1. Pb13Pt4Mg3 (Pm-3n): ML-DFT-r2SCAN energy of formation -0.20 eV per atom
2. Mg4Pd3Sb4 (P-43m): ML-DFT-r2SCAN energy of formation -0.58 eV per atom
3. YCoSn (I4/mmm): ML-DFT-PBEsol energy of formation -0.50 eV per atom
4. Tl2Si4O9 (P42/mnm): ML-DFT-r2SCAN energy of formation -2.57 eV per atom
5. TaTi4La3Ba3O18 (R3m): ML-DFT-r2SCAN energy of formation -3.51 eV per atom
6. GaInSe3 (P61): ML-r2SCAN+rVV10 energy of formation -0.69 eV per atom
7. Pt9In3Mn17Ta12Mg (P1): ML-DFT-r2SCAN energy of formation -0.32 eV per atom
8. Nb3PaO6 (R-3): ML-DFT-HSE06 energy of formation -2.80 eV per atom